Learned estimates of DFT results for possibly hypothetical materials

NH₄PtCl₃ (space group P4̄m2, tetragonal) by ML-r²SCAN shifted to the HSE06 gap -> n⊥c (λ = 589 nm) 2.25
Au₄GaSn (space group C2/m, monoclinic) by ML-r2SCAN meta-GGA -> real part of the dielectric constant at a wavelength of 633 nm -18.0
KTh₂AtO₆ (space group R3̄, rhombohedral) by ML-r²SCAN shifted to the HSE06 gap -> predicted onset energy in excess of the band gap Eg 0.358 eV
SbNiTe (space group P3m1) by ML-r²SCAN+rVV10 -> imaginary part of the interband dielectric function at 1.25 eV 27.4
CaLaNi₆Pd₂B₂ (space group P6/mmm, hexagonal) by ML-r2SCAN meta-GGA -> density 7.98 g/cm³
ScIn7O12 (space group R-3), at 300 K by ML-r2SCAN meta-GGA -> phonon frequency below which 90% of the heat is carried 120 cm^-1
ReCS (space group P2₁/c, monoclinic) by ML-r²SCAN+rVV10 -> lowest Drude plasma frequency 0.93 eV
ZnGa2TeO6 (space group C2/c) by ML-r2SCAN meta-GGA -> zero-point energy correction 65.2 meV per atom
Y₄Ru₄Cl₃F₂₁ (space group C2/m, monoclinic) by ML-r²SCAN+rVV10 shifted to the HSE06 gap -> predicted onset energy in excess of the band gap Eg 0.056 eV
C₃H₇ClFN (space group P2₁/c, monoclinic) by ML-r²SCAN+rVV10 shifted to the HSE06 gap -> Abbe number 60.0
FeScTaO₅ (space group P2₁/c, monoclinic) by ML-r²SCAN+U -> position of the strongest infrared absorption band 457 cm^-1
Li₂InAlSeF₃ (space group P1, triclinic) by ML-r2SCAN meta-GGA -> binding energy of the electron polaron 102 meV